{"formula": "non-crystalline Zr-W-Si (7 at.% W and 6 at.% Si, balance Zr)", "xc": "ML-r²SCAN", "remark": "a learned potential made the glass", "formation energy per atom [eV/atom]": 0.03}
{"formula": "ZnFeTe5Se2", "sg": "P-3", "xc": "ML-HSE", "estimated Eg [eV]": 0.00}